At the ML-r²SCAN level, zirconia covered by Ta3V (remark: a learned potential made the glass; this method failed a lab check) shows an effective metal work function of 3.92 eV.